Estimates, from a fitted model

Each compound, then its ML-estimated energy gap [electronvolts]
BiSbYbO$_4$Cl | 2.3
Y$_4$IO$_4$F$_3$ | 5.1
ZnRb2GeSe4 | 2.4
InBi$_2$S$_4$F | 1.4
Cu$_{0.45}$Ag$_{0.05}$GePb$_{1.75}$S$_4$ | 1.6
I0.7Na0.3 | 1.9
K$_2$Hg$_{2.94}$Zn$_{0.06}$Ge$_2$S$_8$ | 2.7
PPb$_2$BrO$_7$ | 3.5
monoclinic Al$_{0.21}$Ga$_{1.79}$S$_3$ (C2/m, no. 12) | 3.1
SiPO$_3$ | 6.3
Y$_2$ZnS$_4$ | 2.8
Rb$_2$LiFeCl$_6$ | 2.3
BaCeTe3Au | 1.2
Ba(LiS)2 | 3.8
Yb$_2$S$_3$O$_{12}$ | 3.9
CsMgH3 | 4.3
Si$_{0.4}$Ir$_{0.6}$O$_2$ | 1.4
KCdSb | 0.33
YH$_{0.2}$S$_{0.042}$O$_{1.358}$ | 4.8
KGeP | 1.3
CsPbSnO$_3$F | 3.5
Lu$_{0.29}$Er$_{0.71}$VO$_4$ | 3.7
Na2MnN2 | 1.1
BiOBr$_{0.9}$I$_{0.1}$ | 2.3